Estimates, from a fitted model

# ML-estimated elastic constant C33 [GPa]; ML-estimated temperature of fusion [K]; ML-estimated polycrystalline bulk modulus [GPa]
tetragonal KY₃ (space group I4/mcm): 33, 1049, 21.0
Zr₂OsN: 330, 2276, 214
Ba₆Sm₂Sn₄O₁₇: 250, 2230, 138
CrS₂: 78, 1357, 59
GaVO4: 170, 1305, 111
Ca₂YbAsPt₃O₁₂: 210, 1582, 134
Pd₂S: 200, 1247, 139
InSbO₄: 370, 1873, 194